Properties predicted by machine learning for materials that may not exist (not simulated directly):

Ca4Ta2V2Ni4N5 in P-1 / ML-hybrid DFT (HSE06) / estimated band gap 0.00 eV
Pa3Ga2Se2Cl8 in P1 / ML-HSE06+D3 / estimated band gap 1.78 eV
Cs7Zr11Pb14O48 in P-1 / ML-hybrid DFT (HSE06) / estimated band gap 0.74 eV
RbLi2PSe4 in I-42m / ML-DD-r²SCANH with spin-orbit coupling / estimated band gap 3.20 eV
Ge2PbSe2S in P-1 / ML-DD-r²SCANH with spin-orbit coupling / estimated band gap 1.42 eV
GaGeRuO6 in P4_2nm / ML-hybrid DFT (HSE06) / estimated band gap 1.91 eV
Mg2CdBeS4 in Pbcm / ML-QSGW / estimated band gap 5.02 eV
Ag2TcBr6 in P-31m / ML-hybrid DFT (HSE06) / estimated band gap 1.81 eV
LiLu2AgS4 in P-3m1 / ML-hybrid DFT (HSE06) / estimated band gap 2.86 eV
Y3GaTe6 in Cmc2_1 / ML-hybrid DFT (HSE06) / estimated band gap 1.35 eV
AlGa6B2Te9As3 in C2/c / ML-GW (G0W0 from HSE06) / estimated band gap 1.69 eV
Mg3SnO2(PO4)2 in P2_1/c / ML-hybrid DFT (HSE06) / estimated band gap 5.55 eV
Sr2F5 in Ibam / ML-hybrid DFT (HSE06) / estimated band gap 1.93 eV
LiTlCd2O4 in Pmn2_1 / ML-DD-RSH-CAM with spin-orbit coupling / estimated band gap 2.14 eV
SrEr2Te4 in Pnma / ML-HSE06 with spin-orbit coupling (remark: 4f levels left out) / estimated band gap 1.18 eV
Ge3Bi12AsPt4Se16 in P1 / ML-hybrid DFT (HSE06) / estimated band gap 0.00 eV
NbRuTe4 in Pnc2 / ML-hybrid DFT (HSE06) / estimated band gap 0.00 eV
SrY2S4 in I-42d / ML-hybrid DFT (HSE06) / estimated band gap 3.17 eV
Ra3SrLa8Cu4O20 in Pm / ML-hybrid DFT (HSE06) / estimated band gap 3.48 eV
AlB3C3 in R-3c / ML-hybrid DFT (HSE06) / estimated band gap 1.58 eV
TlYSe2 in R-3m / ML-DD-r²SCANH with spin-orbit coupling / estimated band gap 1.85 eV
Cd3N2 in R-3c / an ML model of an optimally tuned hybrid / estimated band gap 0.24 eV
Rb3LuNb2O8 in P-3m1 / ML-DD-RSH-CAM with spin-orbit coupling / estimated band gap 8.04 eV
Ca4ScS5 in I4/mmm / ML-hybrid DFT (HSE06) / estimated band gap 0.00 eV
NaNbMo2S6 in P-3 / ML-hybrid DFT (HSE06) / estimated band gap 1.29 eV
Mg8Al7Ga8Ge8BiP32 in Pc / ML-hybrid DFT (HSE06) / estimated band gap 1.20 eV
AuTc8Te8Se8F31 in P1 / ML-HSE06+D3 / estimated band gap 1.65 eV
LiGaCr4S8 in C2 / ML-hybrid DFT (HSE06) / estimated band gap 2.24 eV
Cu2NaMg3(PO4)6 in P1 / ML-hybrid DFT (HSE06) / estimated band gap 1.24 eV
ScZr2Ir2AgSnTe2 in Imm2 / ML-GW (G0W0 from r²SCAN) / estimated band gap 1.10 eV
CeNiTl in P-62m / ML-hybrid DFT (HSE06) / estimated band gap 0.00 eV
CdSe in P63mc / ML-HSE06 with spin-orbit coupling / estimated band gap 1.48 eV